Task: estimate the ML-r2SCAN+rVV10 with HSE06 band edges result for trigonal boria-structured B2O3(01−11) with a Pb(111) overlayer.
Answer: n-SBH 2.6 eV

Q: What does ML-r2SCAN+rVV10 with HSE06 band edges give for calcite-structured MgCO3(10−14) with an Ir(111) overlayer?
A: The n-SBH is 3.3 eV.

Q: What does ML-r2SCAN+rVV10 with HSE06 band edges give for rutile-structured MgF2(110) with a CuPd(110) overlayer?
A: The n-SBH is 3.2 eV.

Task: estimate the ML-r2SCAN+rVV10 with HSE06 band edges result for Ir(001) on KCl(001) (rock salt structure).
Answer: n-SBH 3.2 eV

Q: What does ML-r2SCAN+rVV10 with HSE06 band edges give for wurtzite-structured BeO(11−20) with a Pb(001) overlayer?
A: The n-SBH is 4.7 eV.

Task: estimate the ML-r2SCAN+rVV10 with HSE06 band edges result for SiO2(100) (rutile type) with a Pt(001) overlayer.
Answer: n-SBH 3.2 eV

Task: estimate the ML-r2SCAN+rVV10 with HSE06 band edges result for lithium niobate-structured LiTaO3(11−20) with an Ag(111) overlayer.
Answer: n-SBH 1.2 eV

Q: What does ML-r2SCAN+rVV10 with HSE06 band edges give for wurtzite-structured ZnO(10−10) with a Sn(100) overlayer?
A: The n-SBH is -0.2 eV.

Task: estimate the ML-r2SCAN+rVV10 with HSE06 band edges result for K(110) on BaO(110) (rock salt structure).
Answer: n-SBH 0.2 eV

Task: estimate the ML-r2SCAN+rVV10 with HSE06 band edges result for lithium niobate-structured LiTaO3(11−20) with a Tl(0001) overlayer.
Answer: n-SBH 0.9 eV

Task: estimate the ML-r2SCAN+rVV10 with HSE06 band edges result for M′-fergusonite-structured YTaO4(−111) with a Sb(0001) overlayer.
Answer: n-SBH 2.0 eV

Q: What does ML-r2SCAN+rVV10 with HSE06 band edges give for Ga2O3(100) (β-gallia type) with a CoAl(110) overlayer?
A: The n-SBH is 0.3 eV.

Q: What does ML-r2SCAN+rVV10 with HSE06 band edges give for Tl(0001) on YAlO3(001) (orthorhombic perovskite structure)?
A: The n-SBH is 3.3 eV.

Task: estimate the ML-r2SCAN+rVV10 with HSE06 band edges result for C(110) (diamond type) with a TiAl(101) overlayer.
Answer: n-SBH 4.2 eV

Task: estimate the ML-r2SCAN+rVV10 with HSE06 band edges result for TiO2(101) (anatase type) with a Hf(0001) overlayer.
Answer: n-SBH 0.0 eV

Task: estimate the ML-r2SCAN+rVV10 with HSE06 band edges result for Cu3Au(111) on LiF(001) (rock salt structure).
Answer: n-SBH 6.4 eV

Task: estimate the ML-r2SCAN+rVV10 with HSE06 band edges result for M′-fergusonite-structured YTaO4(−111) with a Rh(111) overlayer.
Answer: n-SBH 2.3 eV

Task: estimate the ML-r2SCAN+rVV10 with HSE06 band edges result for Ir(111) on K-ended KMgF3(001) (cubic perovskite structure).
Answer: n-SBH 6.2 eV

Task: estimate the ML-r2SCAN+rVV10 with HSE06 band edges result for Fe(110) on Sr-ended SrHfO3(101) (orthorhombic perovskite structure).
Answer: n-SBH 2.0 eV

Q: What does ML-r2SCAN+rVV10 with HSE06 band edges give for scheelite-structured SrMoO4(112) with a Mo(110) overlayer?
A: The n-SBH is 0.8 eV.

Task: estimate the ML-r2SCAN+rVV10 with HSE06 band edges result for rock salt-structured NaF(110) with a CoAl(110) overlayer.
Answer: n-SBH 2.8 eV

Task: estimate the ML-r2SCAN+rVV10 with HSE06 band edges result for Al3Sc(111) on Sr2TiO4(001) (K2NiF4 structure).
Answer: n-SBH -0.1 eV

Q: What does ML-r2SCAN+rVV10 with HSE06 band edges give for Ti(0001) on ZrO2(001) (tetragonal zirconia structure)?
A: The n-SBH is 0.9 eV.

Task: estimate the ML-r2SCAN+rVV10 with HSE06 band edges result for Ca-ended orthorhombic perovskite-structured CaZrO3(010) with an Ag(111) overlayer.
Answer: n-SBH 2.5 eV

Q: What does ML-r2SCAN+rVV10 with HSE06 band edges give for Pt(001) on CaZrO3(001) (orthorhombic perovskite structure)?
A: The n-SBH is 2.6 eV.

Q: What does ML-r2SCAN+rVV10 with HSE06 band edges give for lithiophosphate-structured Li3PO4(010) with a Cu(001) overlayer?
A: The n-SBH is 4.1 eV.

Q: What does ML-r2SCAN+rVV10 with HSE06 band edges give for rock salt-structured NaCl(001) with a Pb(111) overlayer?
A: The n-SBH is 2.8 eV.

Q: What does ML-r2SCAN+rVV10 with HSE06 band edges give for fluorite-structured CaF2(110) with an Au(111) overlayer?
A: The n-SBH is 5.5 eV.

Q: What does ML-r2SCAN+rVV10 with HSE06 band edges give for Cd(0001) on LiTaO3(11−20) (lithium niobate structure)?
A: The n-SBH is 0.8 eV.

Q: What does ML-r2SCAN+rVV10 with HSE06 band edges give for C(111) (diamond type) with a CoAl(110) overlayer?
A: The n-SBH is 4.0 eV.

Q: What does ML-r2SCAN+rVV10 with HSE06 band edges give for Hf-ended orthorhombic perovskite-structured SrHfO3(101) with a CuZn(110) overlayer?
A: The n-SBH is 2.7 eV.

Q: What does ML-r2SCAN+rVV10 with HSE06 band edges give for shcherbinaite-structured V2O5(001) with a Rh(001) overlayer?
A: The n-SBH is 0.5 eV.